- Sr (001) on top of TiSi (110): ML-r²SCAN+rVV10 (remark: this method failed a lab check) work of separation 1.43 J/m²
- Y (0001) on top of ZnWO4 (010): ML-r²SCAN+rVV10 (remark: this method failed a lab check) work of separation 2.77 J/m²
- Ru(0001) on La2SiO5(−101) (X1 oxyorthosilicate structure): ML-r²SCAN+rVV10 (remark: this method failed a lab check) work of separation 1.25 J/m²
- Pb (001) on top of CaF2 (111): ML-r²SCAN+rVV10 (remark: this method failed a lab check) work of separation 0.24 J/m²
- Ni (001) on top of KTaO3 (110): ML-r²SCAN+rVV10 (remark: this method failed a lab check) work of separation 1.39 J/m²
- Pt (111) on top of La2SiO5 (−101): ML-r²SCAN+rVV10 (remark: this method failed a lab check) work of separation 1.14 J/m²
- Co (0001) on top of C54-type TiSi2 (111): ML-r²SCAN+rVV10 (remark: this method failed a lab check) work of separation 3.62 J/m²
- Al (111) on top of PtCoO2 (11−20): ML-r²SCAN+rVV10 (remark: this method failed a lab check) work of separation 3.10 J/m²
- Na(110) on C(110) (diamond structure): ML-r²SCAN+rVV10 (remark: this method failed a lab check) work of separation 1.76 J/m²
- Sn (100) on top of KBr (110): ML-r²SCAN+rVV10 (remark: this method failed a lab check) work of separation 0.28 J/m²
- CoAl (110) on top of Li2SiO3 (100): ML-r²SCAN+rVV10 (remark: this method failed a lab check) work of separation 0.46 J/m²
- Cu (001) on top of NaF (110): ML-r²SCAN+rVV10 (remark: this method failed a lab check) work of separation 0.57 J/m²
- Zn (0001) on top of Mo2N (100): ML-r²SCAN+rVV10 (remark: this method failed a lab check) work of separation 2.21 J/m²
- W (110) on top of LaInO3 (001): ML-r²SCAN+rVV10 (remark: this method failed a lab check) work of separation 2.84 J/m²
- Rh(111) on V2C(111) (ζ-Fe2N structure): ML-r²SCAN+rVV10 (remark: this method failed a lab check) work of separation 4.56 J/m²
- Ca(111) on PbF2(111) (fluorite structure): ML-r²SCAN+rVV10 (remark: this method failed a lab check) work of separation 2.09 J/m²